Learned estimates of DFT results for real and hypothetical materials (not simulated directly).

Calculations on a TiAl(101) coating on ThO<sub>2</sub>(111) (fluorite structure) with ML-r²SCAN+rVV10 (remark: this method failed a lab check) yield a work of separation of 1.28 J/m².
With ML-HSE06, we obtain for Na<sub>3</sub>InAl<sub>2</sub>Te<sub>6</sub> [I-4, tetragonal] an electronic permittivity of 5.48.
Calculations on Tl<sub>5</sub>PaSe<sub>5</sub> [C2/m, monoclinic] with ML-r²SCANh yield an electronic permittivity of 8.6.
With ML-r2SCAN, we obtain for a neutral N vacancy in CaZnSi<sub>2</sub>N<sub>4</sub> [I4/mmm, tetragonal] (under nitrogen-rich conditions) a formation energy of 3.76 eV.
Calculations on Ir(111) on MgGa2O4(001) (spinel structure) with ML-r²SCAN+rVV10 (remark: this method failed a lab check) yield a work of separation of 1.03 J/m².
Calculations on FePdPt<sub>4</sub> [P4/mmm, tetragonal] with ML-r2SCAN yield a bulk modulus of 236 GPa.
With ML-r2SCAN, we obtain for the Pt<sub>3</sub>GaB(10-11) surface [R32, rhombohedral] a surface energy of 1.33 J/m².
Calculations on the (100) surface of Mg8Ni7Ru2Rh7In8 [P-4m2] with an ML model of the study of adsorption in HSE06 (starting from r²SCAN's structures) yield an adsorption energy of S by HSE06 of -2.28 eV.
Calculations on the junction between InSb and ZnCdTe (Zn fraction 0.8125), pseudomorphic on InAs(001) with ML-HSE06+SOC (remark: this method failed a lab check) yield an electron barrier from the first layer into the second of 0.69 eV.
With ML-r2SCAN, we obtain for the Hf<sub>3</sub>Zr<sub>2</sub>SiO<sub>12</sub>(30-1) surface [P2<sub>1</sub>/m, monoclinic] (from the bulk band edges) an ionization potential of 7.66 eV.
Calculations on a neutral O vacancy in Sr<sub>4</sub>BaCr<sub>3</sub>O<sub>12</sub> [Im-3m, cubic] (under oxygen-rich conditions) with ML-r2SCAN yield a formation energy of 1.45 eV.
Calculations on H-doped Ru at 450 K with ML-r2SCAN yield a free energy of segregation to grain boundaries of -0.52 eV.